Machine-learning estimates, not calculations

| Compound | Space group | Case | Method | Result |
|---|---|---|---|---|
| diamond cubic Si | Fd-3m | nearest-neighbor pair of B on the Si site and As at a Si site | surrogate HSE06 | neutral complex dissociation energy 1.51 eV |
| β-Ga2O3 | C2/m | arsenic substituting for oxygen paired with a Zn_Ga substitution | ML-HSE06 | binding energy (positive if they attract) (As_O(0) + Zn_Ga(-1) → As_O–Zn_Ga(-1)) 0.24 eV |
| HfZrO4 | Pc | first-neighbour pair formed by F at a site normally held by O and Sc on the Zr sublattice, an ordered alloy | ML-HSE06 | association energy for F_O(+1) + Sc_Zr(0) → F_O–Sc_Zr(+1) 0.22 eV |
| h-BN | - | vanadium interstitial next to a B-on-N antisite | surrogate hybrid DFT (HSE06) | binding energy (positive if they attract) (B_N(0) + vanadium_i(+1) → B_N–vanadium_i(+1)) 3.68 eV |